Estimated by a model fitted to DFT

According to estimated HSE06, Mo on Ga's site next to interstitial N in β-Ga2O3 (C2/m) has a complex binding energy for total charge +4 of -1.24 eV.
According to ML-predicted HSE06, the first-neighbour pair formed by one K atom in an interstitial position and Al occupying one Zr site in HfZrO4 (Pc) (an ordered alloy) has a reaction energy gain for Al_Zr(0) + K_i(+1) → Al_Zr–K_i(+1) of 0.58 eV.
At the estimated HSE06 level, a single N interstitial with Sc at a site normally held by In as its nearest neighbour in bixbyite In2O3 (remark: shallow levels aren't counted) shows a +1/0 level, VBM-referenced of 2.03 eV.
According to estimated HSE06, a complex of Te on the O site and a V_O vacancy in theta-Al2O3 (C2/m) (remark: shallow levels aren't counted) has a transition level below conduction band (+4/+3) of 6.03 eV.
At the ML-estimated HSE06 level, the F_i defect and the Cl_Si substitutional defect on neighbouring sites in 4H-SiC shows a pair binding energy (Cl_Si(+1) + F_i(-1) → Cl_Si–F_i(0)) of 1.69 eV.
According to ML-estimated HSE06, the nearest-neighbour pair of one In atom in place of a host Ga atom and one Nb atom in place of a host Ga atom in wurtzite GaN has an energy released by the reaction In_Ga(0) + Nb_Ga(+2) → In_Ga–Nb_Ga(+2) of 0.09 eV.
At the surrogate HSE06 level, the Cr_i-O_i complex in α-quartz SiO2 (remark: shallow levels aren't counted) shows a ε(-1/-2) above the valence band maximum of 7.42 eV.
According to ML-predicted r2SCAN, diffusing Cd interstitials, q = +2 in HfO2 (Pca21) (polar orthorhombic) has a long-range migration barrier of 1.61 eV.
At the ML-HSE06 level, Ge on Si's site next to Pt on Si's site in silicon shows a complex binding energy, Ge_Si(0) + Pt_Si(+2) → Ge_Si–Pt_Si(+2) of 0.01 eV.
At the ML-estimated r2SCAN level, Ga_Ta–V_Ta pair in TaC (rock-salt) shows a migration barrier of 4.8 eV.
According to ML-predicted HSE06, a nearest-neighbor pair of a Mn_i interstitial and an extra, interstitial copper atom in wurtzite ZnO has a charge-conserving binding energy for Cu_i(+1) + Mn_i(+2) → Cu_i–Mn_i(+3) of -0.59 eV.
According to ML-estimated HSE06, Al on B's site next to Sc on B's site in h-BN (remark: shallow levels aren't counted) has a transition level above valence band (0/-1) of 4.63 eV.
At the ML-estimated r2SCAN level, vacancy-mediated Br diffusion in TiO2 (I41/amd) (anatase, on O's site, paired with a vacancy of O, charge +3) shows a diffusion barrier of 2.03 eV.
At the surrogate r2SCAN level, interstitial Y in the +3 charge state in MoS2 (bulk 2H) shows a migration barrier of 1.45 eV.
At the estimated HSE06 level, the Be_Sc-Li_i pair in cubic Sc2O3 shows a neutral complex dissociation energy of 5.52 eV.
At the ML-estimated HSE06 level, the nearest-neighbour pair of substitutional B on the Al site and the N interstitial in zinc-blende AlAs shows a binding energy (positive if they attract) (B_Al(0) + N_i(-1) → B_Al–N_i(-1)) of 0.63 eV.
According to surrogate HSE06, the H interstitial immediately neighbouring Br at a site normally held by O in quartz-type GeO2 has a complex binding energy for total charge 0 of 1.79 eV.
According to ML-predicted HSE06, the Te-on-O substitution immediately neighbouring Mg at a site normally held by Zr in monoclinic ZrO2 has a fixed-charge binding energy (q = +2) of 3.48 eV.
At the surrogate HSE06 level, the nearest-neighbour pair of substitutional F on the As site and O substituting for As in zinc-blende GaAs shows a stabilization energy of the pair in F_As(0) + O_As(+1) → F_As–O_As(+1) of 1.06 eV.
According to ML-estimated r2SCAN, interstitial W atoms [+5] in SnO2 (P42/mnm) (rutile) has an activation energy for migration of 1.43 eV.
According to ML-predicted HSE06, interstitial Cu next to interstitial O in diamond-cubic Ge (Fd-3m) has a binding energy at E_F = the valence band's top of 0.25 eV.
According to ML-estimated HSE06, the -1 state of Si_C + V_C complex in diamond has a rate-limiting migration barrier of 7.82 eV.
At the estimated HSE06 level, Re occupying one Sn site directly beside a single Sn vacancy in litharge-type SnO shows a E_B (neutral) of 2.34 eV.
According to ML-estimated HSE06, the Zr interstitial in the +2 charge state in zinc-blende GaP has a migration barrier of 1.82 eV.
At the surrogate HSE06 level, a complex of substitutional Cd on the W sublattice and interstitial Mn in bulk 2H-WS2 shows a pair binding energy (Cd_W(-2) + Mn_i(+1) → Cd_W–Mn_i(-1)) of 2.41 eV.